ML-HSE06 hybrid DFT predicts that Tl₄MnI₆ (Pma2) has a high-frequency relative permittivity of 5.39.
ML-PBE0 gives FeBO3 (R-3c) a high-frequency relative permittivity of 4.38.
ML-r2SCAN meta-GGA predicts that Sr₃ErInO₆ (R3̄c) has a high-frequency relative permittivity of 3.78.
ML-r2SCAN and HSE06 predicts that CdCoOSe (P6₃mc) has a high-frequency relative permittivity of 6.20.
ML-r2SCAN meta-GGA gives NaGa₃Se₅ (Pna2₁) a r2SCAN electronic dielectric constant of 5.84.
ML-r2SCAN meta-GGA gives TiCoIrSi (F4̄3m) a high-frequency relative permittivity of 21.5.
ML-r2SCAN meta-GGA predicts that InHf3N5 (Fd-3) has a r2SCAN electronic dielectric constant of 8.1.
ML-r2SCAN meta-GGA predicts that YGdO₃ (R3̄) has a high-frequency relative permittivity of 4.01.
ML-HSE06, on the structure from r2SCAN+rVV10 predicts that CaMgTeS (Fm3̄m) has a HSE06 electronic dielectric constant of 5.93.
ML-HSE06 hybrid DFT predicts that BaSrSn (F4̄3m) has a high-frequency relative permittivity of 10.8.
ML-HSE06, on the structure from r2SCAN+U gives ZnCuW₄O₁₄ (Pmm2) a high-frequency relative permittivity of 4.82.
ML-r2SCAN meta-GGA gives TlGa4Cu3Te4Se4 (C2/c) a high-frequency relative permittivity of 10.4.
ML-HSE06 hybrid DFT predicts that BaWNF₅ (Pmn2₁) has a high-frequency relative permittivity of 2.61.
ML-r2SCAN+U and HSE06 predicts that C₄H₁₄B₅NO₁₁ (P1̄) has a high-frequency relative permittivity of 2.32.
ML-r2SCAN+U and HSE06 predicts that trilithium hexafluorovanadate (Li₃VF₆) (Pna2₁) has a high-frequency relative permittivity of 2.13.
ML-r2SCAN meta-GGA predicts that Rb2ZrHf2O7 (C2/c) has a high-frequency relative permittivity of 3.55.